- Ba3Pt3Zn2 (space group Cmcm), (001) surface: ML-r2SCAN surface energy 0.55 J/m²